Surrogate-model predictions (not simulated directly)

Task: estimate the ML-r²SCAN with HSE06 band edges result for CoGa3/Ge(111) (remark: this method failed a lab check).
Answer: electron barrier 0.61 eV

Q: What does ML-r²SCAN with HSE06 band edges give for MoSi2 on AlGaN2(000-1) (remark: this method failed a lab check)?
A: The electron barrier is 0.77 eV.

Task: estimate the ML-r²SCAN with HSE06 band edges result for Ti2Pd/AlSb(001) (remark: this method failed a lab check).
Answer: electron barrier 0.93 eV

Q: What does ML-r²SCAN with HSE06 band edges give for WB on CdTe(110) (remark: this method failed a lab check)?
A: The electron barrier is -0.02 eV.

Task: estimate the ML-r²SCAN with HSE06 band edges result for Hf5Si3/GaP(110) (remark: this method failed a lab check).
Answer: electron barrier 1.07 eV

Q: What does ML-r²SCAN with HSE06 band edges give for Sc2Pt/AlN(0001) (remark: this method failed a lab check)?
A: The electron barrier is 2.78 eV.

Q: What does ML-r²SCAN with HSE06 band edges give for HfC on ZnO(0001) (remark: this method failed a lab check)?
A: The electron barrier is -0.44 eV.

Q: What does ML-r²SCAN with HSE06 band edges give for Re2P on 3C-SiC(110) (remark: this method failed a lab check)?
A: The electron barrier is 0.52 eV.

Task: estimate the ML-r²SCAN with HSE06 band edges result for VSn2/CdS(10-10) (remark: this method failed a lab check).
Answer: electron barrier 0.24 eV

Task: estimate the ML-r²SCAN with HSE06 band edges result for K/N-terminated diamond(110) (remark: this method failed a lab check).
Answer: electron barrier 1.80 eV

Q: What does ML-r²SCAN with HSE06 band edges give for Ni3B on N-terminated diamond(001) (remark: this method failed a lab check)?
A: The electron barrier is 3.18 eV.

Q: What does ML-r²SCAN with HSE06 band edges give for VB/GaSb(100) (remark: this method failed a lab check)?
A: The electron barrier is 0.42 eV.

Q: What does ML-r²SCAN with HSE06 band edges give for Ni2Ga3 on AlGaN2(10-10) (remark: this method failed a lab check)?
A: The electron barrier is 1.98 eV.

Task: estimate the ML-r²SCAN with HSE06 band edges result for ZrAs/BeTe(001) (remark: this method failed a lab check).
Answer: electron barrier 1.74 eV

Task: estimate the ML-r²SCAN with HSE06 band edges result for TaS2/InAlP2(001) (remark: this method failed a lab check).
Answer: electron barrier 1.15 eV

Task: estimate the ML-r²SCAN with HSE06 band edges result for Ir2P on 4H-SiC(0001) (remark: this method failed a lab check).
Answer: electron barrier 1.65 eV